Estimates, from a fitted model

# ML-estimated band gap [eV]
BaCl4H10N2O: 6.1
tetragonal AgAl0.1Ga0.9Te2 (I-42d, no. 122): 1.4
Mg0.86Sn0.14O: 5.1
Mn2AlAgS4: 3.1
Mg2TlInS4: 2.7
Zn0.74Sn0.26S: 2.1
rhombohedral Ba2Tb3Sb3O14 (R-3m, no. 166): 4.0
Zn0.95Be0.05O: 3.4
BiCuOS0.6Se0.4: 0.9
KTaN2: 2.6
Sm6Mn3Co3Rh2O21: 1.1
RbH2C3Se: 2.6
Lu2ZnPtS6: 1.7
orthorhombic Cu8SiO6 (Pmn2_1, no. 31): 1.9
tetragonal TaS0.3O1.7 (I4_1/a, no. 88): 0.44
MnBi1.95Al0.05Te4: 0.17